Machine-learning estimates, not calculations

ML-predicted r2SCAN+rVV10 gives Fm3̄m Co(100) on Fm3̄m ThO₂(110) (remark: this method failed a lab check: work of separation) an interfacial work of separation of 0.87 J/m2. ML-predicted r2SCAN+rVV10 predicts that Fd3̄m NdMg₂(111) on P6₃/mmc Co(0001) has an interfacial work of separation of 2.98 J/m2.